ML-r2SCAN+rVV10 with HSE06 band edges gives the cubic BaMoO3(111)/orthorhombic BaI2(100) contact (remark: this method failed a lab check) an electron barrier of 1.18 eV.

ML-r2SCAN+rVV10 with HSE06 band edges gives the fcc Pt(110)/cubic ScAuSn(110) contact (remark: this method failed a lab check) an electron barrier of 0.29 eV.

ML-r2SCAN+rVV10 with HSE06 band edges predicts that the orthorhombic Ir3Si4(100)/vacancy-ordered double perovskite Cs2ZrCl6(110) contact (remark: this method failed a lab check) has an electron barrier of 0.78 eV.

ML-r2SCAN+rVV10 with HSE06 band edges gives the tetragonal Zr3Si(100)/trigonal HfSe2(0001) contact (remark: this method failed a lab check) an electron barrier of 0.17 eV.

ML-r2SCAN+rVV10 with HSE06 band edges gives C2/m NbAs2(10-1) on P4/nmm Ba2OTe(001) (remark: this method failed a lab check) an electron barrier of 1.87 eV.

ML-r2SCAN+rVV10 with HSE06 band edges gives the C40 NbGe2(0001)/cubic InP(110) contact (remark: this method failed a lab check) an electron barrier of 0.34 eV.

ML-r2SCAN+rVV10 with HSE06 band edges predicts that Pbcn W2C(111) on I-42m Cu2CdSiTe4(001) (remark: this method failed a lab check) has an electron barrier of 0.68 eV.

ML-r2SCAN+rVV10 with HSE06 band edges gives the bcc Ta(110)/triclinic Te3SeO8(001) contact (remark: this method failed a lab check) an electron barrier of 1.63 eV.

ML-r2SCAN+rVV10 with HSE06 band edges gives the tetragonal TiGa3(112)/hexagonal AlN(11-20) contact (remark: this method failed a lab check) an electron barrier of 2.56 eV.

ML-r2SCAN+rVV10 with HSE06 band edges predicts that the tetragonal NbTe4(100)/cubic BaSnO3(100) contact (remark: this method failed a lab check) has an electron barrier of 0.90 eV.

ML-r2SCAN+rVV10 with HSE06 band edges gives the hexagonal Tc(0001)/rhombohedral SmSI(0001) contact (remark: this method failed a lab check; 4f levels left out) an electron barrier of 0.42 eV.

ML-r2SCAN+rVV10 with HSE06 band edges predicts that P6/mmm YCu5(10-10) on F-43m BAs(110) (remark: this method failed a lab check) has an electron barrier of 1.34 eV.

ML-r2SCAN+rVV10 with HSE06 band edges gives the cubic LaSb(100)/cubic NaBr(100) contact (remark: this method failed a lab check) an electron barrier of 1.68 eV.

ML-r2SCAN+rVV10 with HSE06 band edges predicts that the orthorhombic SrNbO3(010)/cubic MgS(100) contact (remark: this method failed a lab check) has an electron barrier of 1.06 eV.

ML-r2SCAN+rVV10 with HSE06 band edges predicts that P4/nmm HfSiS(001) on P63mc BeO(10-10) (remark: this method failed a lab check) has an electron barrier of 5.58 eV.

ML-r2SCAN+rVV10 with HSE06 band edges gives the fcc Al(111)/wurtzite-derived Zn2PN3(100) contact (remark: this method failed a lab check) an electron barrier of 1.61 eV.